Estimated by a model fitted to DFT

TaTe4(110) grown on ZrMo2(110) by ML-r2SCAN+rVV10 → work of separation 2.6 J/m^2
Hf(0001) on Ca-ended CaZrO3(010) (orthorhombic perovskite structure) by ML-r2SCAN+rVV10 (remark: this method failed a lab check: a work of adhesion's change between two substrates) → work of separation 1.78 J/m^2
Ti2GaN(0001) grown on Sr2B2O5(101) by ML-r2SCAN+rVV10 (remark: this method failed a lab check: work of separation) → work of separation 0.63 J/m^2
P63/mmc Ti3SiC2(10-12) on P6/mmm HfB2(10-11) by ML-r2SCAN+rVV10 → work of separation 3.96 J/m^2
Zn(0001) grown on tetragonal YSi2(101) by ML-r2SCAN+rVV10 → work of separation 1.68 J/m^2
CoSi2(111) grown on trigonal La2O3(0001) by ML-r2SCAN+rVV10 (remark: this method failed a lab check: work of separation) → work of separation 1.97 J/m^2
RuO2(101) grown on Ta(110) by ML-r2SCAN+rVV10 → work of separation 5.43 J/m^2
Cr(110) grown on Mo3B2(100) by ML-r2SCAN+rVV10 → work of separation 4.65 J/m^2
AgMg(110)/Li3PO4(010) (lithiophosphate structure) by ML-r2SCAN+rVV10 (remark: this method failed a lab check: a work of adhesion's change between two substrates) → work of separation 0.53 J/m^2
P4/mmm TiAlN2(001) [rock salt (100)] on F-43m InAs(100) by ML-r2SCAN+rVV10 (remark: this method failed a lab check: work of separation) → work of separation 1.43 J/m^2
ZrRu(110) grown on FeF2(101) by ML-r2SCAN+rVV10 (remark: this method failed a lab check: work of separation) → work of separation 2.3 J/m^2
F-43m NbFeSb(110) on P-3m1 Ge2Sb2Te5(0001) by ML-r2SCAN+rVV10 → work of separation 1.18 J/m^2
ZrPtGe(100) grown on CoB(210) by ML-r2SCAN+rVV10 → work of separation 4.18 J/m^2
Im-3m Nb(100) on Pa-3 MgTe2(100) by ML-r2SCAN+rVV10 (remark: this method failed a lab check: work of separation) → work of separation 2.74 J/m^2
Cmce Ga(100) on R-3m Sr2NI(11-20) by ML-r2SCAN+rVV10 (remark: this method failed a lab check: work of separation) → work of separation 1.13 J/m^2
LaRhO3(110) grown on Mg2PN3(100) by ML-r2SCAN+rVV10 → work of separation 2.17 J/m^2
Pa(101) grown on orthorhombic BaTiO3(100) by ML-r2SCAN+rVV10 (remark: this method failed a lab check: work of separation) → work of separation 2.95 J/m^2
Pm-3m SrTiO3(100) on P-3m1 Er2O2Se(0001) by ML-r2SCAN+rVV10 → work of separation 1.34 J/m^2
ScNi2(110) grown on Zr5Ge3(10-10) by ML-r2SCAN+rVV10 → work of separation 3.57 J/m^2
Pm-3m TiRe(111) on P-3m1 CaMg2As2(0001) by ML-r2SCAN+rVV10 (remark: this method failed a lab check: work of separation) → work of separation 2.98 J/m^2
Mg2Si(110) grown on Na4OI2(001) by ML-r2SCAN+rVV10 → work of separation 0.19 J/m^2
Cu6Sn5(100) grown on RbLuO2(10-14) by ML-r2SCAN+rVV10 (remark: this method failed a lab check: work of separation) → work of separation 0.79 J/m^2
Mo3B2(100) grown on GaSb(110) by ML-r2SCAN+rVV10 (remark: this method failed a lab check: work of separation) → work of separation 2.58 J/m^2
Pt2Si3(0001) grown on PdSi(111) by ML-r2SCAN+rVV10 → work of separation 2.5 J/m^2